Machine-learning estimates, not calculations

* zinc-blende BAs, V_{B}-mediated Cd_{B} diffusion, q=-2: ML-predicted r2SCAN migration barrier 3.79 eV
* GaN, zirconium substitutional on gallium paired with a zirconium substitutional on gallium: ML-predicted HSE06 (remark: shallow levels aren't counted) transition level ε(0/+1) measured down from the CBM 0.03 eV
* zinc-blende InP (F-43m), Cd on In's site next to Nb on In's site: estimated HSE06 (remark: shallow levels aren't counted) transition level ε(0/+1) measured from the VBM 1.05 eV
* Si, substitutional silver atom paired with a substitutional carbon atom: ML-HSE06 (remark: shallow levels aren't counted) transition level ε(0/+1) measured down from the CBM 1.03 eV